Machine-learning estimates, not calculations

Crystal & Space group & System & Theory & Result \\
\hline
3C-SiC & F-43m & P on Si's site next to Pt on C's site & surrogate HSE06 & binding energy (positive if they attract) (P_Si(+1) + Pt_C(+1) → P_Si–Pt_C(+2)) 0.14 eV \\
monoclinic HfO$_2$ & P2$_1$/c, monoclinic & (Sc$_{\mathrm{Hf}}$–Ta$_{\mathrm{Hf}}$) defect complex & ML-HSE06 & binding energy (positive if they attract) (Sc_Hf(0) + Ta_Hf(+1) → Sc_Hf–Ta_Hf(+1)) 0.07 eV \\